Approximate values from a learned model for possibly hypothetical materials (not first-principles results).

With ML-r2SCAN meta-GGA, we obtain for the interchange of one Sn atom and one Ga atom in YGaSn (space group P6₃/mmc) (charge: 0) a site-exchange energy for two neighboring atoms of 0.68 eV.
With ML-r²SCAN+rVV10, we obtain for Zr and Se on each other's sites in Zr2Se3 (space group C2/m) (charge: 0) a site-exchange energy for two neighboring atoms of 7.02 eV.
With ML-r2SCAN meta-GGA, we obtain for the interchange of one Cu atom and one Tl atom in Tl₂CuO₄ (space group I4/mmm) (charge: 0) a site-exchange energy for two neighboring atoms of 1.09 eV.
Calculations on Be and Sn on each other's sites in BeSnAs2 (space group I-42d) (charge: 0) with ML-r2SCAN meta-GGA yield a site-exchange energy for two neighboring atoms of 1.00 eV.
With ML-r2SCAN meta-GGA, we obtain for the interchange of one Pd atom and one Ir atom in CaPdIrSi₂ (space group I4̄m2) (charge: 0) a site-exchange energy for two neighboring atoms of -0.01 eV.
With ML-r²SCAN+rVV10, we obtain for the interchange of one Ge atom and one Sc atom in ScGeTe₆ (space group C2/m) (charge: 0) a site-exchange energy for two neighboring atoms of 0.53 eV.
Calculations on Ag and Ga on each other's sites in GaAg3 (space group Pm-3m) (charge: 0) with ML-r2SCAN meta-GGA yield a site-exchange energy for two neighboring atoms of -0.01 eV.
With ML-r2SCAN meta-GGA, we obtain for Co and Ge on each other's sites in CoGe (space group C2/m) (charge: 0) a site-exchange energy for two neighboring atoms of 1.96 eV.
Calculations on the interchange of one N atom and one B atom in BN (space group F4̄3m) (charge: 0) with ML-r2SCAN meta-GGA yield a site-exchange energy for two neighboring atoms of 12.86 eV.
With ML-r2SCAN meta-GGA, we obtain for the interchange of one Na atom and one Sr atom in NaSr₃TaO₆ (space group R3̄c) (charge: 0) a site-exchange energy for two neighboring atoms of 1.28 eV.
Calculations on the interchange of one Cu atom and one Mg atom in CuMg₂InSe₄ (space group I4̄2m) (charge: 0) with ML-r2SCAN meta-GGA yield a site-exchange energy for two neighboring atoms of 0.26 eV.
With ML-r2SCAN meta-GGA, we obtain for the interchange of one Si atom and one Ni atom in Ni₃Si (space group Pm3̄m) (charge: 0) a site-exchange energy for two neighboring atoms of 1.81 eV.
Calculations on the interchange of one Os atom and one Si atom in Y₃OsSi₃ (space group C2/m) (charge: 0) with ML-r2SCAN meta-GGA yield a site-exchange energy for two neighboring atoms of 2.52 eV.
Calculations on the interchange of one Ca atom and one Ga atom in Ca₁₉Ga₈N₇ (space group Fm3̄m) (charge: 0) with ML-r2SCAN meta-GGA yield a site-exchange energy for two neighboring atoms of 2.92 eV.
With ML-r2SCAN meta-GGA, we obtain for the interchange of one Sr atom and one Mo atom in MoSr₂ (space group Fddd) (charge: 0) a site-exchange energy for two neighboring atoms of 2.49 eV.
Calculations on Pt and Te on each other's sites in CaPtTe3 (space group I4mm) (charge: 0) with ML-r2SCAN meta-GGA yield a site-exchange energy for two neighboring atoms of 1.67 eV.
Calculations on the interchange of one Cu atom and one C atom in CuC₄H₄O₄·H₂O (space group Pmn2₁) (charge: 0) with ML-r2SCAN meta-GGA yield a site-exchange energy for two neighboring atoms of 2.48 eV.
With ML-r2SCAN meta-GGA, we obtain for the interchange of one In atom and one Ba atom in BaIn₂ (space group Imma) (charge: 0) a site-exchange energy for two neighboring atoms of 2.65 eV.
Calculations on Sn and Ti on each other's sites in Ti4Sn2N (space group I4/mmm) (charge: 0) with ML-r2SCAN meta-GGA yield a site-exchange energy for two neighboring atoms of 3.35 eV.
Calculations on the interchange of one Rb atom and one Pt atom in Rb₂PtO₂ (space group I4/mmm) (charge: 0) with ML-r2SCAN meta-GGA yield a site-exchange energy for two neighboring atoms of 3.67 eV.
With ML-r2SCAN meta-GGA, we obtain for the interchange of one Bi atom and one Pa atom in Ca₄Pa₂GaBiO₁₂ (space group P1) (charge: 0) a site-exchange energy for two neighboring atoms of 0.63 eV.
With ML-r²SCAN+rVV10, we obtain for the interchange of one B atom and one S atom in ordered B₂Se₁.₅S₁.₅ (space group P6̄2c) (charge: 0) a site-exchange energy for two neighboring atoms of 4.76 eV.
With ML-r2SCAN meta-GGA, we obtain for the interchange of one Mg atom and one P atom in MgP (space group I4₁md) (charge: 0) a site-exchange energy for two neighboring atoms of 3.50 eV.
Calculations on O and Zr on each other's sites in CeZr6O14 (space group Pmm2) (charge: 0) with ML-r2SCAN meta-GGA yield a site-exchange energy for two neighboring atoms of 8.47 eV.
With ML-r2SCAN meta-GGA, we obtain for Ra and S on each other's sites in Ra3Zn6TeS3O9 (space group Cmcm) (charge: 0) a site-exchange energy for two neighboring atoms of 5.52 eV.
Calculations on the interchange of one Sn atom and one Ga atom in Ni₈SnGa₇ (space group P1̄) (charge: 0) with ML-r2SCAN meta-GGA yield a site-exchange energy for two neighboring atoms of 0.10 eV.
With ML-r²SCAN+rVV10, we obtain for Os and Ge on each other's sites in OsBeGe (space group I4mm) (charge: 0) a site-exchange energy for two neighboring atoms of 3.69 eV.
Calculations on the interchange of one Zn atom and one Ta atom in TaVZn₂W₇ (space group Immm) (charge: 0) with ML-r2SCAN meta-GGA yield a site-exchange energy for two neighboring atoms of 0.69 eV.
Calculations on Si and Sn on each other's sites in Zn2SnSiBr4 (space group I-4) (charge: 0) with ML-r2SCAN meta-GGA yield a site-exchange energy for two neighboring atoms of 1.51 eV.
With ML-r2SCAN meta-GGA, we obtain for the interchange of one Co atom and one Zr atom in ZrCoB (space group P6̄2m) (charge: 0) a site-exchange energy for two neighboring atoms of 3.83 eV.
With ML-r2SCAN meta-GGA, we obtain for the interchange of one N atom and one O atom in Na₃NSeO₃ (space group R3c) (charge: 0) a site-exchange energy for two neighboring atoms of 2.41 eV.
With ML-r2SCAN meta-GGA, we obtain for the interchange of one Bi atom and one Fe atom in Fe₃Bi₂Ge (space group P6₃/mmc) (charge: 0) a site-exchange energy for two neighboring atoms of 2.07 eV.